These calculated values have been blurred a little, so none is exact

- 4H-SiC [P63mc], Al on Si's site next to Si on C's site: approximate HSE06 E(0/-1) − E_VBM 1.63 eV
- monoclinic ZrO2, first-neighbour pair formed by N on the O sublattice and Mg at a site normally held by Zr: approximate HSE06 binding energy (attraction positive) for Mg_Zr(-2) + N_O(-1) → Mg_Zr–N_O(-3) -0.57 eV